This document contains no calculations or measurements, only machine-learned estimates of what each named method would give. Some random noise has been added.

The table lists the ML-predicted r2SCAN+rVV10 work of separation after relaxation for rutile-type IrO2(101) covered first with 7.1e14 H atoms per square centimetre and then with Rh(111) (remark: this method has passed no lab check, and failed one on pairs that react) as 2.1 J/m2.
The neutral-interstitial binding energy obtained with ML-predicted HSE06 for one Zr atom in an interstitial position held at a dopant-vacancy complex of composition Zn3V in Si (Fd-3m) is 1.92 eV.
For the impurity-modified work of separation for Pt(111)/GeO2(110) (rutile structure) with Mg at a coverage of 0.58 ML between film and substrate (remark: not checked against measurements), the ML-predicted r2SCAN value is about 2.01 J/m2.
The entry for the interface between W(110) and rock salt-type NaF(001) containing 8.4 atoms/nm² of O (remark: this method failed a lab check: a work of adhesion's change between two substrates) records the ML-predicted r2SCAN+rVV10 work of separation after relaxation as 0.6 J/m2.
Within ML-predicted r2SCAN, the interfacial segregation energy (energy at the preferred interface site, taking the semiconductor interior as zero) for the Ti interstitial in the interfacial region of Ta3Au/Si(110) (remark: an idealized interface) comes to about -3.4 eV.
For the nearest-neighbour pair of a single Sc atom replacing Si and one Ni atom in an interstitial position in SiGe (F-43m), we find the ML-predicted HSE06 pair stabilization energy (energy saved by combining two neutral defects into a neutral complex) to be 1.43 eV.
